Rough figures, taken from calculations and perturbed at random

approximate HSE06 run on m-HfO2, complex of a La_Hf substitution and a F atom at an interstitial site (remark: the host may rearrange around La_Hf–F_i(0); the host may rearrange around F_i(0); F_i can rearrange into a lower defect) finished: binding energy, neutral complex from neutral partners = 2.13 eV
approximate HSE06 run on monoclinic ZrO2 (P21/c), Ca on Zr's site next to Mg on Zr's site (remark: the host may rearrange around Ca_Zr–Mg_Zr(-1)) finished: binding energy (positive if they attract) (Ca_Zr(-1) + Mg_Zr(0) → Ca_Zr–Mg_Zr(-1)) = 1.42 eV
approximate HSE06 run on beta-Ga2O3 (C2/m), one Hf atom in place of a host Ga atom in the first coordination shell of one Li atom in place of a host Ga atom finished: energy released by the reaction Hf_Ga(+1) + Li_Ga(+1) → Hf_Ga–Li_Ga(+2) = -0.11 eV
approximate HSE06 run on 4H-SiC, interstitial C next to interstitial C finished: energy gain upon C_i(0) + C_i(+1) → C_i–C_i(+1) = 4.55 eV